## Al2O3 with a crystalline NbYC2 metal gate, with 7 interfacial O atoms per nm²
ML-r2SCAN results
remark: a learned potential made the glass
W_sep (unrelaxed): 1.99 J/m²

## trigonal Fe3Sc3Ac6S18BrO4 [No. 149]
ML-r2SCAN results
conduction-band effective mass: 4.5 mₑ

## amorphous Sb76Y17Ti7 oxynitride with 17% N
ML-r2SCAN results
remark: a learned potential made the glass
E_form: -1.84 eV/atom

## orthorhombic CuLuCaSe3 [No. 63], Vac_Se[0] defect, μ_Se at the Se-rich limit
ML-r2SCAN results
formation enthalpy: 3.53 eV

## monoclinic Ga5YbF4 [No. 12]
ML-r2SCAN results
predicted band-gap energy: 0.00 eV

## monoclinic Li9H3W6Au2O26 [No. 15]
ML-r2SCAN results
conduction-band effective mass: 6.6 mₑ

## ZnAl2Se4 (100)/PtS (101)
ML-r2SCAN+rVV10 results
remark: this method failed a lab check
work of interfacial separation: 0.60 J/m²

## ZrIn [P4/mmm]
ML-r2SCAN+rVV10 results
B_0: 103 GPa

## 1L MoS2/VS2 interface
ML-r2SCAN+rVV10 with HSE06 band edges results
remark: this method failed a lab check
E_c − E_F at the interface: 1.34 eV

## monoclinic Bi3Sr2SbSe8 [No. 6]
ML-r2SCAN+rVV10 results
conduction-band effective mass: 0.266 mₑ

## Zr5FeAu2 [Fmm2]
ML-r2SCAN results
predicted band-gap energy: 0.00 eV

## cubic BeLiAs [No. 216]
ML-r2SCAN results
remark: without LO-TO splitting
top zone-centre optical mode: 477 cm⁻¹

## Fe2WS4 [P-1], (101) surface
ML-r2SCAN results
work function Φ: 5.11 eV

## 1L MoTe2/Ag (100) interface
ML-r2SCAN+rVV10 with HSE06 band edges results
remark: this method failed a lab check
E_c − E_F at the interface: 0.47 eV

## monoclinic FeSeF [No. 12]
ML-r2SCAN+rVV10 results
hole eff. mass: 1.06 mₑ

## tetragonal Al4Ir5V [No. 123]
ML-r2SCAN results
shear modulus G: 142 GPa